| formula | space group | case | method | remark | result |
|---|---|---|---|---|---|
| BiSe$_2$Tl | P6$_3$/mmc, No. 194 | - | ML-r2SCAN and r2SCAN+rVV10 | - | total (electronic + ionic) dielectric constant 69 |
| W3BS8 | Pmc21 | S on W's site, in the growth that favours it most | ML-r2SCAN+rVV10 with HSE06 band edges | further charges may be stable | defect formation energy with E$_F$ halfway between the VBM and CBM 3.1 eV |
| Mg$_2$MnNi$_5$O$_8$ | P4/mmm, No. 123 | - | ML-r2SCAN+U | - | incompressibility 195 GPa |
| non-crystalline Hf–Sr–Sc–O (22.8 at.% Hf, 12.5 at.% Sr, 2.7 at.% Sc and 62 at.% O) | - | - | ML-r2SCAN+rVV10 | a learned potential made the glass | density 7.3 g/cm³ |
| cubic Si(111) on Sr$_2$Ga$_2$O$_5$(100) [Ima2] | - | - | ML-r2SCAN+rVV10 with HSE06 band edges | - | valence band offset E$_v$(Si) − E$_v$(Sr$_2$Ga$_2$O$_5$) 1.8 eV |
| Sc3AgS | Pnma | (011) surface | ML-r2SCAN+rVV10 | - | workfunction 3.3 eV |
| non-crystalline AgAsSb (atomic ratio Ag:As:Sb = 53:28:19) | - | - | ML-r2SCAN+rVV10 | a learned potential made the glass | elastic modulus 43 GPa |
| amorphous Sb72Al28 oxide | - | - | ML-r2SCAN meta-GGA | a learned potential made the glass | per-atom formation energy -2.1 eV atom⁻¹ |
| CaCuO$_4$Pt | C2/c, No. 15 | migration of the O vacancy, ion charge: -2, path: the easiest | ML-HSE06 on a learned potential's paths | - | diffusion energy barrier 1.3 eV |
| BeV/amorphous Al$_2$O$_3$ interface | - | - | ML-r2SCAN meta-GGA | a learned potential made the glass | rigid work of separation 2.6 J/m² |
| Y5PdSe4 | I4/m | - | ML-r2SCAN+rVV10 | - | incompressibility 76 GPa |
| LaZn5 on Si(001), with segregated Sr | - | - | ML-r2SCAN with HSE06 band edges | this method failed a lab check | n-type barrier height 0.2 eV |
| Ba4Ru9Rh6O31 | Fmmm | (113) surface | ML-r2SCAN meta-GGA | - | γ$_{surf}$ 1.3 J/m² |
| TiGeO4 | I41/a | (101) surface, from the bulk band edges | ML-r2SCAN meta-GGA | - | valence band maximum below the vacuum level 7.5 eV |
| K3Mg2NbO6 | C2/m | - | ML-DFT (PBEsol) | - | shear modulus 61 GPa |
| BaPtCuAg | Imm2 | - | ML-r2SCAN meta-GGA | - | estimated bandgap 0.0 eV |